Surrogate-model predictions

Formula, Space group, Case, Functional, Remark, Result
diamond, -, Sb on C's site next to interstitial Li, estimated HSE06, shallow levels aren't counted, (+2/+1) level measured from the valence band maximum 2.65 eV
polar orthorhombic HfO2, -, Hf monovacancy immediately neighbouring a vacancy left by a missing Hf atom, ML-HSE06, shallow levels aren't counted, thermodynamic 0/-1 level above the valence band 1.62 eV
α-quartz SiO2, -, single Ca atom replacing Si immediately neighbouring an extra O atom between lattice sites, ML-predicted HSE06, shallow levels aren't counted, ε(+1/0) above the valence band maximum 1.37 eV
hexagonal La2O3, P-3m1, Cl atom at an interstitial site beside N at an O site, ML-estimated HSE06, shallow levels aren't counted, transition level for +5/+4 relative to the VBM 1.3 eV
"crystalline InGaZnO4, with Ga and Zn ordered in rows", -, nearest-neighbor pair of an In_i interstitial and titanium replacing an indium atom, ML-predicted HSE06, shallow levels aren't counted, ε(+1/0) − E_V 2.95 eV
rhombohedral LaAlO3, -, Co interstitial in the first coordination shell of substitutional C on the O site, ML-predicted HSE06, shallow levels aren't counted, location of ε(0/-1) above the valence band edge 3.42 eV
hafnon (HfSiO4), -, single Mg atom replacing Si and one Al atom in place of a host Si atom on neighbouring sites, ML-estimated HSE06, shallow levels aren't counted, +1/0 level relative to the VBM 0.63 eV
α-Al2O3, -, "extra, interstitial K atom beside a W_Al substitution", estimated HSE06, shallow levels aren't counted, (+2/+1) level measured from the valence band maximum 4.73 eV